Machine-learning estimates, not calculations

crystal; space group; system; functional; result
sphalerite ZnTe; -; interstitial H paired with As occupying one Zn site at nearest-neighbour distance; ML-HSE06; binding energy evaluated at mid-gap 1.22 eV
monoclinic HfO2; -; single Hf vacancy and a single Lu atom replacing Hf on neighbouring sites; ML-HSE06; binding energy at E_F = mid-gap -0.67 eV
β-SiC; -; O_C substitutional defect with the Be-on-Si substitution as its nearest neighbour; ML-estimated HSE06; binding energy (positive if they attract) (Be_Si(-2) + O_C(+2) → Be_Si–O_C(0)) 3.46 eV
rhombohedral LaAlO3; R-3c; complex of the Li interstitial and N substituting for O at nearest-neighbour separation; ML-HSE06; binding energy (positive if they attract) (N_O(+3) + Li_i(+1) → N_O–Li_i(+4)) -0.28 eV
β-Ga2O3; C2/m; Fe_Ga-Mo_Ga complex; surrogate HSE06; fixed-charge binding energy (q = +1) 0.01 eV
In0.5Ga0.5As, with In and Ga in alternate (001) planes (the real alloy is mostly random); -; substitutional Ti on the In sublattice beside a C_As substitution; ML-estimated HSE06; fixed-charge binding energy (q = 0) 0.28 eV
zinc-blende GaP; F-43m; Ti at a site normally held by Ga directly beside Ti on the Ga sublattice; ML-HSE06; binding energy with the Fermi level at mid-gap 0.23 eV
HfZrO4; Pc; Ge on Hf's site next to Na on Hf's site, an ordered alloy; surrogate HSE06; binding energy (positive if they attract) (Fermi level at the host's own trapped hole's level) 0.21 eV
InGaZnO4; P2/m; Al on Ga's site next to Lu on Ga's site, an ordered alloy; ML-HSE06; binding energy (Fermi level at the valence band's top) 0.08 eV
zinc-blende InP; F-43m; 1NN complex of W on the In sublattice with As on the In sublattice; ML-predicted HSE06; defect-pair binding energy for As_In(+1) + W_In(+1) → As_In–W_In(+2) 0.23 eV
monoclinic ZrO2; P21/c; interstitial Cu atom and In at a site normally held by Zr side by side; surrogate HSE06; binding energy (positive if they attract) (In_Zr(0) + Cu_i(+2) → In_Zr–Cu_i(+2)) 0.78 eV
wurtzite AlN; -; single Al interstitial with a single Si atom replacing Al as its nearest neighbour; ML-estimated HSE06; defect-pair binding energy for Si_Al(+1) + Al_i(-1) → Si_Al–Al_i(0) 2.07 eV
fluorite CaF2; -; Sr at a site normally held by Ca with the B-on-Ca substitution as its nearest neighbour; surrogate HSE06; binding energy (positive if they attract) (B_Ca(-2) + Sr_Ca(0) + e⁻ → B_Ca–Sr_Ca(-3)) 0.42 eV
rutile GeO2; -; Be on Ge's site next to W on Ge's site; ML-HSE06; binding energy when E_F lies at the valence band's top 0.28 eV
2H-MoS2; P63/mmc; Re_Mo-Be_i pair; estimated HSE06; complex binding energy with E_F at the conduction band's bottom 0.24 eV
diamond cubic Si; Fd-3m; Se on Si's site next to interstitial Cu; ML-estimated HSE06; reaction energy gain for Se_Si(0) + Cu_i(0) → Se_Si–Cu_i(0) 0.78 eV
wurtzite GaN; P63mc; Li interstitial and a vacancy on the N sublattice side by side; surrogate HSE06; binding energy (Fermi level at the conduction band's bottom) 1.29 eV
β-Si3N4; -; Te on the N site next to a H atom at an interstitial site; ML-HSE06; binding energy, neutral complex from neutral partners 3.61 eV
C; Fd-3m; complex of a N atom occupying a C site and Si in place of one C atom; ML-estimated HSE06; energy lowering upon pairing, N_C(-1) + Si_C(0) → N_C–Si_C(-1) 1.3 eV
germanium; -; Zn at a site normally held by Ge directly beside the Ti-on-Ge substitution; surrogate HSE06; binding energy at E_F = mid-gap 0.03 eV
theta-Al2O3; C2/m; interstitial Na next to the Zr_Al substitutional defect; surrogate HSE06; energy gain upon Zr_Al(+1) + Na_i(+1) → Zr_Al–Na_i(+2) -0.41 eV
rock-salt MgO; -; complex of F at an O site and the Mg vacancy; estimated HSE06; binding energy (positive if they attract) (Fermi level at mid-gap) 1.36 eV
zinc-blende ZnSe; -; titanium replacing a zinc atom beside substitutional nitrogen on the selenium sublattice; surrogate HSE06; complex binding energy, N_Se(-1) + Ti_Zn(+1) → N_Se–Ti_Zn(0) 0.8 eV
h-BN; P63/mmc; Br_N-P_B complex; ML-HSE06; binding energy (positive if they attract) (Fermi level at the valence band's top) -3.1 eV